crystal	theory	remark	n-type barrier height [eV]
ScAg4 on top of Si (110)	ML-r²SCAN with HSE06 band edges	this method failed a lab check	0.38
YGa2 on top of Si (100)	ML-r²SCAN with HSE06 band edges	this method failed a lab check	0.19
NbNi3 on top of GaN (000-1)	ML-r²SCAN with HSE06 band edges	this method failed a lab check	1.03
ZrNi2Si2 on diamond(001)	ML-r²SCAN with HSE06 band edges	this method failed a lab check	4.29
ErSb on top of GaN (0001)	ML-r²SCAN with HSE06 band edges	this method failed a lab check; 4f levels left out	0.73
WIr3 on top of InGaP2 (001)	ML-r²SCAN with HSE06 band edges	this method failed a lab check	0.77
LaIr2 on F-terminated diamond(110)	ML-r²SCAN with HSE06 band edges	this method failed a lab check	0.80
ZrN on top of AlGaN2 (0001)	ML-r²SCAN with HSE06 band edges	this method failed a lab check	1.83
ErZn12 on top of GaN (0001)	ML-r²SCAN with HSE06 band edges	this method failed a lab check; 4f levels left out	1.18
CuAl2 on top of Ge (100)	ML-r²SCAN with HSE06 band edges	this method failed a lab check	0.57
VRh3 on top of α-Ga2O3 (0001)	ML-r²SCAN with HSE06 band edges	this method failed a lab check	0.86
Sc3RuC4 on top of Si (111), with Mo segregation	ML-r²SCAN with HSE06 band edges	this method failed a lab check	0.38
Ru2P on AlGaSb2(110)	ML-r²SCAN with HSE06 band edges	this method failed a lab check	0.39
Cd on top of SiGe (100)	ML-r²SCAN with HSE06 band edges	this method failed a lab check	0.88
Dy on SiGe(110)	ML-r²SCAN with HSE06 band edges	this method failed a lab check; 4f levels left out	0.59
Ta3Sn on top of AlN (0001)	ML-r²SCAN with HSE06 band edges	this method failed a lab check	2.43
NiSi on top of GaN (000-1)	ML-r²SCAN with HSE06 band edges	this method failed a lab check	0.25
ErSi on top of SiGe (100)	ML-r²SCAN with HSE06 band edges	this method failed a lab check; 4f levels left out	0.52
Mo2N on top of Si (111)	ML-r²SCAN with HSE06 band edges	this method failed a lab check	0.53
Ta2Se on GaN(0001)	ML-r²SCAN with HSE06 band edges	this method failed a lab check	0.24
La2Ni3 on top of AlGaN2 (10-10)	ML-r²SCAN with HSE06 band edges	this method failed a lab check	1.94
Os on top of H-terminated diamond (110)	ML-r²SCAN with HSE06 band edges	this method failed a lab check	4.91
ZrNi2Si2 on top of Ge (100)	ML-r²SCAN with HSE06 band edges	this method failed a lab check	0.60
Mo2B on top of GaSb (100)	ML-r²SCAN with HSE06 band edges	this method failed a lab check	0.41